Estimates, from a fitted model

Columns: ML-estimated Debye temperature [kelvin]; ML-estimated average volume per atom [Å³ per atom]
Lu0.92Sc0.08MnSi, 341 17.58
Ta5VC6, 605 10.77
cerium iridium germanide (CeIr₄Ge₁₂), 278 17.85
Ti₂Sb₂C₂O, 290 16.42
Nd₅Ge₂₁Ir₁₂, 287 17.80
CdRhO3, 386 11.46
LaTi0.04Cr0.96Ge3, 258 19.15
GdSTe, 229 25.9
ScLuCu₄ intermetallic [#216], 283 15.89
F₂, 157 15.15
SrNi2, 250 17.09
NbONi₂, 383 11.46
lithium tungsten silicide (Li₆WSi₄), 437 15.21
rubidium palladium germanide (Rb₂PdGe₂), 165 31.8
K0.4Na0.6, 129 51.8
rubidium cobalt arsenide (RbCo₂As₂) [#139], 250 20.3
silver lead sulfide (Ag₅Pb₂S₆), 150 22.1
DyCo₄Al₈ intermetallic, 531 14.56
MoAlFe₂ intermetallic, 467 12.62
Ta5In2Se, 234 18.48
V₀.₆₉₆S₀.₁₇₄CoSb [#216], 362 16.47
La₃Sb₅O, 213 28.0
aluminum iridium oxide (AlIrO₂), 489 10.11
NaMg₃P₂H₅, 461 13.98